# Values estimated by a neural network for materials that may not exist

[ML-DFT (r2SCAN)] Na3FeCu3Ge3Ru [Imm2]: ε2^inter(5 eV) = 6.03
[ML-DFT (r2SCAN)] yttrium iron gallium telluride (YFe2Ga2Te) [#123]: ε2^inter(5 eV) = 9.6
[ML-DFT (r2SCAN)] Zn3Ge4Al2 [P6mm]: ε2^inter(5 eV) = 7.13
[ML-DFT (r2SCAN)] SrRh6GeSb3 [P-6m2]: ε2^inter(5 eV) = 7.75
[ML-DFT (r2SCAN)] Pt-Cu-Zn compound PtCuZn2 [#123]: ε2^inter(5 eV) = 6.88
[ML-DFT (r2SCAN)] LaPdAu [P4/nmm]: ε2^inter(5 eV) = 7.62
[ML-DFT (r2SCAN)] Ce4Ti2Au5 [P2/m]: ε2^inter(5 eV) = 7.33
[ML-DFT (r2SCAN)] Ti-Pd-Sn compound Ti2Pd2Sn [#166]: ε2^inter(5 eV) = 9.7
[ML-DFT (r2SCAN)] Mo3B2 [P4/mbm]: ε2^inter(5 eV) = 14.0
[ML-DFT (r2SCAN)] Y6Hf5N9 [R-3m]: ε2^inter(5 eV) = 4.05
[ML-DFT (r2SCAN)] Ac1 Ce3 La1 O4 Ru4 Sb3 [#2]: ε2^inter(5 eV) = 6.94
[ML-DFT (r2SCAN)] aluminum silicide (Al5Si3) [#193]: ε2^inter(5 eV) = 5.44